Estimates, from a fitted model

# ML-estimated electron work function [eV]; ML-estimated volume per atom [Å³ per atom]; ML-estimated energy of formation [eV/atom]; ML-estimated melting point [kelvin]
SnTi | 4.32 20 -0.43 1600
Au$_2$Fe$_2$Ni | 4.55 14.0 0.02 1300
CuPbNa$_3$S$_4$ | 3.96 22 -0.80 880
V1.9P0.1O5 (P21/m) | 6.54 12.5 -2.33 1000
SnCe | 3.45 30 -0.82 1800
LaPt$_{0.1}$Cu$_{1.9}$ | 3.03 21 -0.23 1100
BiCuBaSe | 3.83 28 -0.94 1200
Ca1.9Zn0.1Ge | 2.99 28 -0.67 1500
AgGe2S2H4N3 | 5.17 14.2 -0.21 690
Fe$_3$YbC$_3$ | 3.62 10.8 -0.17 1600
SnNb$_2$Te$_4$ | 4.49 27 -0.54 1400
Ba$_3$Se$_4$ | 3.62 33 -1.98 1500
La$_{0.77}$Sr$_{2.23}$Mn$_2$O$_7$ | 4.37 12.5 -2.81 2000
rhombohedral TlBi$_{0.13}$Sb$_{0.87}$Te$_2$ (#166) | 4.74 33 -0.23 840
LaCe3Sn7 | 3.71 28 -0.75 1600
AlSi$_2$ | 4.66 17.4 0.03 970